Estimated by a model fitted to DFT

The complex formed by interstitial Na and a Be-on-Si substitution in low quartz (SiO$_{2}$) was studied in ML-estimated HSE06, where its binding energy (positive if they attract) (Be_Si(0) + Na_i(+1) → Be_Si–Na_i(+1)) equals 0.67 eV. Within ML-HSE06, Al on Si's site next to Re on Si's site in Si2N2O (space group Cmc21) is found to have a binding energy (positive if they attract) (Al_Si(-1) + Re_Si(+2) → Al_Si–Re_Si(+1)) of 1.5 eV. Within ML-HSE06, the complex formed by a S-on-O substitution and a Na-on-Hf substitution in baddeleyite-type HfO$_{2}$ is found to have a binding energy (positive if they attract) (Fermi level at the host's own trapped hole's level) of 3.01 eV. Within ML-predicted HSE06, the complex formed by substitutional Zn and substitutional W in Ge is found to have a binding energy (positive if they attract) (W_Ge(+2) + Zn_Ge(-2) → W_Ge–Zn_Ge(0)) of 1.48 eV. Within ML-estimated HSE06, a vacancy of Si next to interstitial Fe in diamond cubic Si (space group Fd-3m) (remark: shallow levels aren't counted) is found to have a transition level above valence band (-1/-2) of 1.1 eV. The complex formed by a Cd-on-Al substitution and an Ag-on-Al substitution in alpha-Al$_{2}$O$_{3}$ (space group R$\bar{3}$c) was studied in ML-predicted HSE06 (remark: shallow levels aren't counted), where its transition level above valence band (+1/0) equals 0.51 eV. Lu on Zr's site next to Ti on Hf's site in HfZrO4 (space group Pc) (an ordered alloy) was studied in surrogate HSE06 (remark: shallow levels aren't counted), where its transition level above valence band (0/-1) equals 0.71 eV. The complex formed by interstitial Co and a F-on-O substitution in α-SnO was studied in surrogate HSE06, where its binding energy (positive if they attract) (between neutral defects) equals -0.16 eV.